Estimated by a model fitted to DFT

Q: What does ML-estimated DFT-HSE06 give for interstitial Si next to interstitial vanadium (V, which isn't a vacancy) in diamond cubic Si [Fd-3m]?
A: The pair binding energy (energy released on pairing) for (Si_i–vanadium_i)⁺¹ formed from Si_i⁰ + vanadium_i⁺¹ is 2.25 eV.